{"compound": "La(111)–α-silicon nitride-type Si3N4(0001) interface", "method": "ML-r²SCAN+rVV10 with HSE06 band edges", "Schottky barrier Φn [eV]": 3.45}
{"compound": "GaAs/Hg0.375Zn0.4375Cd0.1875S on Ge(110)", "method": "ML-HSE06 + SOC", "remark": "this method failed a lab check", "Ev(first layer) - Ev(second layer) [eV]": 1.09}
{"compound": "GaPO4(0001)/BaHfN2(001) heterostructure", "method": "ML-r²SCAN+rVV10 with HSE06 band edges", "Ev(film) - Ev(substrate) [eV]": -3.63}
{"compound": "tetragonal ScW2Au2", "space_group": "I4/mcm", "method": "ML-r²SCAN+rVV10", "predicted energy band gap [eV]": 0.00}
{"compound": "I4/mcm Zr2Ni(211) on Fm-3m MgO(100), fit 2", "method": "ML-r²SCAN+rVV10", "remark": "this method failed a lab check", "work per unit area to separate the interface into two free surfaces [J m-2]": 1.12}
{"compound": "a-Hf0.59Zr0.41O1.687N0.209", "method": "ML-r²SCAN+rVV10", "remark": "a learned potential made the glass", "elastic modulus [GPa]": 150}
{"compound": "triclinic Li10Nb7BiO24", "space_group": "P-1", "system": "interstitial Li diffusion, ion charge: 1, path: the easiest", "method": "ML-r²SCAN on a learned potential's paths", "migration energy barrier [eV]": 0.63}
{"compound": "rhombohedral LiIn2Se4 (0001) surface", "space_group": "R-3m", "method": "ML-rev-vdW-DF2", "workfunction [eV]": 5.93}
{"compound": "Li2CdHfF8", "space_group": "I-4", "method": "ML-PBE0", "predicted energy band gap [eV]": 9.17}
{"compound": "tetragonal La2PdAg3Ti4", "space_group": "P-4m2", "method": "ML-r2SCAN", "rigidity modulus [GPa]": 22.8}
{"compound": "orthorhombic Zn2MnO4 (0 1 0) surface", "space_group": "Pbam", "method": "ML-r2SCAN", "surface energy [J m-2]": 1.17}
{"compound": "triclinic TiZr3O8", "space_group": "P-1", "system": "neutral vacancy on the O sublattice, O-rich", "method": "ML-r2SCAN", "defect formation energy [eV]": 5.78}
{"compound": "MgTe/Cd0.8125Hg0.1875Te on CdSe(001)", "method": "ML-HSE06 + SOC", "remark": "this method failed a lab check", "Ec(second layer) - Ec(first layer) [eV]": -1.12}
{"compound": "Au3InAl2", "space_group": "P4/mmm", "system": "In migration by the vacancy mechanism, path: the easiest", "method": "ML-r²SCAN on a learned potential's paths", "migration energy barrier [eV]": 0.58}
{"compound": "tetragonal KPtNpS3", "space_group": "I4/mmm", "method": "ML-HSE06", "predicted energy band gap [eV]": 0.00}
{"compound": "orthorhombic BaNb2O6", "space_group": "Pbam", "system": "substitutional W impurity at the Nb site, in the growth that favours it most", "method": "ML-r²SCAN with HSE06 band edges", "remark": "further charges may be stable", "formation energy with the Fermi level at midgap [eV]": -1.42}
{"compound": "Mg0.6875Hg0.3125S/In0.125Al0.5625Ga0.3125As on In0.25Ga0.75As(110)", "method": "ML-HSE06 + SOC", "remark": "this method failed a lab check", "Ev(first layer) - Ev(second layer) [eV]": -1.46}
{"compound": "BaSe(100)/trigonal La2O3(01-11) heterostructure, fit 2", "method": "ML-r²SCAN+rVV10 with HSE06 band edges", "Ev(film) - Ev(substrate) [eV]": 1.27}
{"compound": "monoclinic YAl3N4", "space_group": "Cm", "method": "ML-r²SCAN+rVV10", "enthalpy of formation [eV atom⁻¹]": -1.45}
{"compound": "orthorhombic DyPdCd2", "space_group": "Cmcm", "system": "neutral vacancy on the Pd sublattice, Pd-rich", "method": "ML-r2SCAN", "defect formation energy [eV]": 1.91}
{"compound": "FeSn on 4H-SiC(0001)", "method": "ML-r2SCAN", "γ_int [J m-2]": 2.22}
{"compound": "Rb2Cu2HfTe4", "space_group": "P42/mcm", "method": "ML-r2SCAN", "rigidity modulus [GPa]": 13.4}
{"compound": "monoclinic AgAsP2O7", "space_group": "P21/c", "method": "ML-r2SCAN", "me* [m_0]": 1.53}
{"compound": "tetragonal La6Si2Ni3As9Ru16", "space_group": "P-4m2", "method": "ML-r2SCAN", "predicted energy band gap [eV]": 0.00}
{"compound": "cubic Co7NiGe16 (1 1 0) surface", "space_group": "Fm-3m", "method": "ML-r2SCAN", "surface energy [J m-2]": 1.22}
{"compound": "MgGa3SnP5", "space_group": "C2221", "method": "ML-r²SCAN+rVV10", "bulk modulus K [GPa]": 79}
{"compound": "triclinic RbIrH4", "space_group": "P-1", "method": "ML-r2SCAN", "me* [m_0]": 1.04}
{"compound": "tetragonal Sr8BiPtO11 (1 2 1) surface", "space_group": "P4/m", "system": "from the bulk band edges", "method": "ML-r²SCAN+U", "IP [eV]": 3.12}
{"compound": "Ba(110) on KTaO3(110) (cubic perovskite structure)", "method": "ML-r²SCAN+rVV10 with HSE06 band edges", "Schottky barrier Φn [eV]": -0.57}
{"compound": "Nb3InY", "space_group": "P21/m", "method": "ML-r2SCAN", "enthalpy of formation [eV atom⁻¹]": -0.10}
{"compound": "a-Zr0.7Lu0.3O1.345N0.336", "method": "ML-r²SCAN+rVV10", "remark": "a learned potential made the glass", "density (d) [g/cm3]": 6.68}
{"compound": "tetragonal Mg4Cu3Ga2", "space_group": "P4/mnc", "system": "neutral vacancy on the Ga sublattice, Ga-rich", "method": "ML-r2SCAN", "defect formation energy [eV]": 1.05}